At the ML-r2SCAN level, NiMnSbAl2 (space group P21/m, no. 11) shows an elastic stiffness C13 of 48 GPa.
According to ML-HSE06, InAl(BO3)2 (space group R-3, no. 148) has an electronic polarizability of 9 Å³ per formula unit.
According to ML-HSE06, a N vacancy in MgSnN2 (space group I-42d, no. 122) (remark: further charges may be stable) has a (1+/0) CTL below the CBM of 0.0 eV.
At the ML-r2SCAN level, HfTiNSe (space group P1, no. 1) shows a Fermi-level density of states of 0.22 per eV per atom.